* AlP₀.₃₁₂₅As₀.₆₈₇₅/Al₀.₈₁₂₅Ga₀.₁₈₇₅As₀.₇₅Sb₀.₂₅, coherently strained to (001)-oriented AlAs: ML-HSE06 with spin–orbit coupling (remark: this method failed a lab check) hole barrier from the first layer into the second -0.69 eV
* CrTi₁₅S₃₂ (R3̄m, #166), V_S migration, path: the easiest: ML-r2SCAN on a learned potential's paths migration barrier 1.00 eV
* Cu₂Mg₇O₉ (P1̄, #2): ML-hybrid DFT (HSE06) electronic permittivity 3.48
* Y2Cu3Zn2 (C2/m): ML-DFT (r2SCAN) plasma frequency 4.31 eV